Estimated by a model fitted to DFT

zinc blende gallium antimonide (F-43m), substitutional As impurity at the Ga site paired with a vanadium interstitial defect
functional: ML-HSE06
binding energy (positive if they attract) (between neutral defects): 0.57 eV